Machine-learning estimates, not calculations

- 3C-SiC (F-43m), nearest-neighbor pair of interstitial sodium and a tin atom occupying a carbon site: ML-predicted HSE06 binding energy for all-neutral constituents 0.41 eV
- SiGe, ordered as zinc blende (the real alloy is random), single Ag atom replacing Ge and Y on the Ge sublattice side by side: ML-HSE06 (remark: shallow levels aren't counted) ε(-1/-2) − E_V 0.73 eV
- zinc-blende GaP, Be atom at an interstitial site with charge +2: ML-r2SCAN activation energy for migration 0.82 eV
- 2H-WSe2 (P63/mmc), Sb-on-W substitution paired with substitutional La on the W site at nearest-neighbour distance: ML-predicted HSE06 (remark: shallow levels aren't counted) distance of the 0/-1 level below the conduction band 0.91 eV
- Si (Fd-3m), H(Si) diffusing via V(Si), q = +1, diamond-cubic: ML-estimated HSE06 migration energy 1.52 eV
- zinc-blende ZnTe, 0 state of Hf_i: ML-predicted HSE06 migration energy 1.44 eV
- Cu2O (Pn-3m), interstitial H as a nearest neighbour of Fe on the Cu sublattice: ML-estimated HSE06 binding energy (positive if they attract) (Fermi level at mid-gap) 0.67 eV
- α-Ge, Si in place of one Ge atom paired with Sn on the Ge site: ML-HSE06 binding energy (positive if they attract) (Fermi level at the valence band's top) 0.01 eV
- theta-Al2O3, Cu_i-K_i complex: ML-predicted HSE06 (remark: shallow levels aren't counted) transition level for +2/0 relative to the VBM 5.23 eV
- bixbyite Sc2O3, C_i defect immediately neighbouring Si substituting for O: ML-estimated HSE06 fixed-charge binding energy (q = -1) 2.47 eV
- α-quartz SiO2, mobile interstitial S [+1]: ML-predicted r2SCAN migration energy 0.79 eV
- monoclinic HfO2, In on Hf's site next to Si on O's site: estimated HSE06 (remark: shallow levels aren't counted) transition level above valence band (-2/-3) 3.7 eV
- wurtzite AlN, extra Cl atom between lattice sites with Te on the N sublattice as its nearest neighbour: ML-estimated HSE06 charge-neutral pair binding energy 3.06 eV
- rhombohedral LaAlO3 (R-3c), As at a site normally held by O with Sr on the Al sublattice as its nearest neighbour: ML-predicted HSE06 binding energy of the pair in charge state -2 -0.05 eV
- rutile TiO2, Ge in interstitial configuration [+2]: estimated HSE06 long-range migration barrier 0.81 eV
- quartz-type GeO2, Ag on Ge's site next to Al on Ge's site: estimated HSE06 pair binding energy at total charge -1 0.9 eV
- bixbyite In2O3 (Ia-3), Y substituting for In beside S on the O site: ML-HSE06 binding energy for all-neutral constituents -0.21 eV
- β-Ga2O3, Ag substituting for Ga as a nearest neighbour of the Zr_Ga substitutional defect: estimated HSE06 binding energy (positive if they attract) (Fermi level at the conduction band's bottom) 0.98 eV
- wurtzite ZnO, Lu at a site normally held by Zn with the Cu-on-Zn substitution as its nearest neighbour: ML-predicted HSE06 (remark: shallow levels aren't counted) ε(+1/0) − E_V 2.23 eV
- zinc-blende GaSb, vacancy left by a missing Sb atom directly beside substitutional Ge on the Ga site: ML-estimated HSE06 (remark: shallow levels aren't counted) charge transition level (0/-1) below the conduction band minimum 0.14 eV
- SrTiO3 (I4/mcm), interstitial Bi atom in the +5 charge state, tetragonal: ML-estimated HSE06 long-range migration barrier 2.15 eV
- fluorite CaF2, C on Ca's site next to interstitial K: estimated HSE06 binding energy (positive if they attract) (C_Ca(-2) + K_i(+1) → C_Ca–K_i(-1)) 1.89 eV
- β-Si3N4, phosphorus in place of one silicon atom paired with yttrium in place of one silicon atom: surrogate HSE06 (remark: shallow levels aren't counted) ε(+1/0) referenced to the valence band edge 0.42 eV
- BN (P63/mmc), migration of interstitial Ge, hexagonal, charge -2: surrogate HSE06 kinetic barrier to long-range diffusion 0.58 eV
- zinc-blende ZnS, Se_S-Li_i pair: estimated HSE06 binding energy (positive if they attract) (Se_S(0) + Li_i(-1) → Se_S–Li_i(-1)) 0.26 eV
- HfSiO4 (I41/amd), Ti_Si-Zr_Si pair: estimated HSE06 fixed-charge binding energy (q = -1) 0.13 eV
- C (Fd-3m), Ca on C's site next to Sc on C's site: estimated HSE06 binding energy (positive if they attract) (Ca_C(+1) + Sc_C(0) → Ca_C–Sc_C(+1)) 6.19 eV
- CoSi2, Au_Si with a neighbouring V_Si, fluorite-type: ML-estimated r2SCAN long-range migration barrier 1.77 eV
- wurtzite GaN (P63mc), 1NN complex of a vacancy left by a missing Ga atom with interstitial N: ML-estimated HSE06 pair binding energy for a Fermi level at the conduction band's bottom 1.62 eV
- ZrO2 (P21/c), interstitial Au atoms [+1], monoclinic: ML-predicted HSE06 hopping barrier for long-range diffusion 2.35 eV
- Si2N2O (Cmc21), complex of the V_N defect and one In atom in place of a host Si atom at nearest-neighbour separation: ML-predicted HSE06 fixed-charge binding energy (q = 0) 2.59 eV
- tetragonal rutile SnO2, Cd_Sn-N_i pair: estimated HSE06 fixed-charge binding energy (q = -1) 1.54 eV